Task: estimate the ML-r²SCAN result for Pb3Bi/a-HfO2 (remark: a learned potential made the glass; this method failed a lab check).
Answer: effective workfunction Φ_eff 4.16 eV

Q: What does ML-r²SCAN give for crystalline Ti3HfC4/a-Al2O3 (remark: a learned potential made the glass; this method failed a lab check)?
A: The effective workfunction Φ_eff is 4.71 eV.

Task: estimate the ML-r²SCAN result for Ni3Nb/a-Al2O3 (remark: a learned potential made the glass; this method failed a lab check).
Answer: effective workfunction Φ_eff 4.26 eV

Task: estimate the ML-r²SCAN result for crystalline NiW/a-Al2O3, with 2 O/nm² at the interface (remark: a learned potential made the glass; this method failed a lab check).
Answer: effective workfunction Φ_eff 4.48 eV

Q: What does ML-r²SCAN give for Hf3Nb/a-SiO2 (remark: a learned potential made the glass; this method failed a lab check)?
A: The effective workfunction Φ_eff is 3.73 eV.

Q: What does ML-r²SCAN give for Y3Sr on amorphous SiO2 (remark: a learned potential made the glass; this method failed a lab check)?
A: The effective workfunction Φ_eff is 2.95 eV.

Task: estimate the ML-r²SCAN result for crystalline Mo3NbTa4/a-HfO2 (remark: a learned potential made the glass; this method failed a lab check).
Answer: effective workfunction Φ_eff 3.84 eV

Task: estimate the ML-r²SCAN result for crystalline NbZnC2 on amorphous ZrO2 (remark: a learned potential made the glass; this method failed a lab check).
Answer: effective workfunction Φ_eff 3.85 eV

Task: estimate the ML-r²SCAN result for Al3Pb/a-Al2O3 (remark: a learned potential made the glass; this method failed a lab check).
Answer: effective workfunction Φ_eff 3.66 eV

Task: estimate the ML-r²SCAN result for crystalline AlMo on amorphous Al2O3 (remark: a learned potential made the glass; this method failed a lab check).
Answer: effective workfunction Φ_eff 3.95 eV

Q: What does ML-r²SCAN give for crystalline V3TaN4/a-HfO2 (remark: a learned potential made the glass; this method failed a lab check)?
A: The effective workfunction Φ_eff is 3.81 eV.

Q: What does ML-r²SCAN give for crystalline NbPd on amorphous HfO2 with 7 O/nm² between them (remark: a learned potential made the glass; this method failed a lab check)?
A: The effective workfunction Φ_eff is 4.39 eV.